Estimates, from a fitted model

Columns: ML-estimated hardness [GPa]; ML-estimated incompressibility [gigapascals]; ML-estimated highest phonon frequency [cm-1]; ML-estimated thermal conductivity [W/(cm K)]; ML-estimated ΔH_f [eV/atom]
LiBi4BrO9 | 2.79 57 750 0.0073 -1.02
HB2 | 11.3 44.9 2647 0.239 -0.02
Cd₂BiSb₂ (P3̄m1, no. 164) | 1.19 44.2 137 0.123 -0.07
AlHfGe | 5.6 116 353 0.182 -0.56
HfTaRe | 8.4 223 229 0.263 -0.33
Bi1.3152Lu0.0548Sb0.55Pt | 4.69 113 169 0.0146 -0.40
FeGePdRh (Fm3̄m, no. 225) | 3.75 188 234 0.170 -0.39
TaFeHf | 10.0 178 279 0.101 -0.23
Tb₂S₇Se₂ | 2.21 39.3 443 0.0198 -1.16
PCu7Zn4 | 5.3 116 323 0.353 -0.13
Nb0.99Rh0.01 | 0.99 174 215 0.427 -0.04
NbLuLa₂O₇ | 7.0 123 835 0.0096 -3.61
Ce₅Si₄ | 4.32 61 321 0.0144 -0.76
Eu₅Si₄ | 3.31 46.4 299 0.0153 -0.68
Ta₀.₂₈V₀.₇₂C | 32.0 302 728 0.286 -0.61
CoGa₂Y | 5.4 99 263 0.124 -0.59
Ti₂Al₀.₉₂Sn₀.₀₈C | 5.1 142 642 0.364 -0.74
Sn4B3Pd7 | 4.67 138 552 0.236 -0.41
Zn₀.₁₉Cd₀.₈₁Te | 0.80 42.2 173 0.0239 -0.52
Im-3m TaNbVMo0.95Co0.05W | 5.5 227 290 0.494 -0.11
Sc₆O | 2.40 76 387 0.083 -1.01
B₁₂Te | 29.3 150 1183 0.325 -0.13
iridium monophosphide | 11.2 238 477 0.177 -0.60
Fe₄CrEr | 6.4 143 331 0.083 -0.07